Estimates, from a fitted model

Columns: ML-estimated Young modulus [gigapascals]; ML-estimated microhardness [GPa]
As0.6Sb0.4 (P63/mmc): 71 1.36
Er2Ge6Lu2O21Yb2: 168 9.5
RhB: 290 14.1
Mg2.99Ce0.01As2: 66 2.58
K6Cu2GeO7: 45.3 2.87
HRh3: 248 2.94
Sm1.9Gd0.1MnGa6: 127 3.61
Sr6PtO8: 141 6.6
Hf2Pr2Mg2Mn2O13: 222 11.4
Cl0.9Li6.25O1.1PS4: 50 1.95
Nb4.4Ni8.6: 215 4.67
Ti0.4V0.6C: 482 34.0
Mo0.1V0.9: 128 4.07